Machine-learning estimates, not calculations

We ran ML-HSE06 on the Cd_Hf-P_Hf complex in m-hafnium dioxide and found that its binding energy (positive means attraction) for (Cd_Hf–P_Hf)^{3-} from Cd_Hf^{2-} + P_Hf^{-} is 0.1 eV.
When the La_Ga-Li_Ga complex in wurtzite gallium(III) nitride [P6_3mc] is calculated with ML-predicted HSE06, the binding energy (positive means attraction) for (La_Ga–Li_Ga)^{+} from La_Ga^{+} + Li_Ga^{0} is 1.59 eV.
We ran surrogate HSE06 on the Hf_Mg-S_O complex in magnesia (MgO) [Fm-3m] and found that its binding energy (positive means attraction) for n-type limit, E_F = E_c is 0.48 eV.
We ran ML-HSE06 on the Ga_Sb-Sc_Ga complex in gallium antimonide-I and found that its binding energy (positive means attraction) for (Ga_Sb–Sc_Ga)^{-} from Ga_Sb^{-} + Sc_Ga^{0} is 0.25 eV.
When the Mg_Ti-Te_O complex in anatase titania [I4_1/amd] is calculated with ML-predicted HSE06, the binding energy (positive means attraction) for (Mg_Ti–Te_O)^{2+} from Mg_Ti^{2-} + Te_O^{4+} is 1.65 eV.
When the As_O-P_Si complex in quartz (silicon dioxide) [P3_221] is calculated with ML-estimated HSE06, the binding energy (positive means attraction) for (As_O–P_Si)^{2+} from As_O^{+} + P_Si^{+} is -0.44 eV.
We ran ML-predicted HSE06 on the Pd_C-Ti_Si complex in 4H-silicon carbide [P6_3mc] and found that its binding energy (positive means attraction) for neutral defects is 0.92 eV.
When the In_Ga-Ni_i complex in β-gallia [C2/m] is calculated with ML-estimated HSE06, the binding energy (positive means attraction) for E_F = E_v + E_g/2 is -0.04 eV.
When the Na_i-Na_i complex in zinc-blende boron nitride is calculated with ML-HSE06, the binding energy (positive means attraction) for (Na_i–Na_i)^{0} from Na_i^{0} + Na_i^{0} is 1.14 eV.
We ran ML-HSE06 on P on B's site next to interstitial Cr in cubic BAs [F-43m] and found that its binding energy (positive means attraction) for p-type limit, E_F = E_v is -0.77 eV.
When the Mg_Al-Be_i complex in alpha-aluminium oxide [R-3c] is calculated with estimated HSE06, the binding energy (positive means attraction) for neutral defects is 5.26 eV.
When the C_i-Cl_i complex in diamond cubic silicon is calculated with ML-estimated HSE06, the binding energy (positive means attraction) for (C_i–Cl_i)^{+} from C_i^{0} + Cl_i^{+} is 1.6 eV.
We ran ML-estimated HSE06 on the Y_Al-Mn_i complex in w-aluminum nitride and found that its binding energy (positive means attraction) for (Y_Al–Mn_i)^{2+} from Y_Al^{0} + Mn_i^{2+} is 0.32 eV.
When the As_O-F_O complex in hexagonal lanthanum(III) oxide [P-3m1] is calculated with estimated HSE06, the binding energy (positive means attraction) for neutral defects is 2.74 eV.
We ran ML-HSE06 on the O_C-Cu_i complex in cubic diamond (carbon) and found that its binding energy (positive means attraction) for E_F = E_v + E_g/2 is 2.59 eV.
When the Ge_Si-C_i complex in β-silicon nitride [P6_3/m] is calculated with estimated HSE06, the binding energy (positive means attraction) for (Ge_Si–C_i)^{2-} from Ge_Si^{0} + C_i^{2-} is 0.46 eV.
When the As_Hf-Hf_O complex in zircon-type hafnium orthosilicate is calculated with ML-predicted HSE06, the binding energy (positive means attraction) for (As_Hf–Hf_O)^{7+} from As_Hf^{+} + Hf_O^{6+} is -0.77 eV.
When the Si_O-K_i complex in rutile germanium oxide [P4_2/mnm] is calculated with estimated HSE06, the binding energy (positive means attraction) for n-type limit, E_F = E_c is 0.62 eV.
When S on Ge's site next to interstitial C in diamond-cubic Ge [Fd-3m] is calculated with estimated HSE06, the binding energy (positive means attraction) for neutral defects is 2.15 eV.
We ran estimated HSE06 on the Cd_Zr-La_Zr complex in ordered Hf0.5Zr0.5O2 [Pc] (ordered alloy) and found that its binding energy (positive means attraction) for (Cd_Zr–La_Zr)^{3-} from Cd_Zr^{2-} + La_Zr^{-} is -0.16 eV.
We ran surrogate HSE06 on a defect pair of substitutional lanthanum on the zinc site and vanadium at an interstitial site in wurtzite zinc(II) oxide [P6_3mc] and found that its binding energy (positive means attraction) for neutral defects is -0.26 eV.
We ran ML-predicted HSE06 on the In_Mo-Ti_Mo complex in 2H-molybdenum(IV) sulfide [P6_3/mmc] and found that its binding energy (positive means attraction) for p-type limit, E_F = E_v is 0.13 eV.
We ran ML-HSE06 on the C_O-W_Zr complex in monoclinic zirconium oxide [P2_1/c] and found that its binding energy (positive means attraction) for (C_O–W_Zr)^{4+} from C_O^{3+} + W_Zr^{+} is 0.51 eV.
We ran estimated HSE06 on the K_La-Va_La complex in rhombohedral perovskite lanthanum aluminum oxide and found that its binding energy (positive means attraction) for (K_La–Va_La)^{0} from K_La^{0} + Va_La^{0} is 1.2 eV.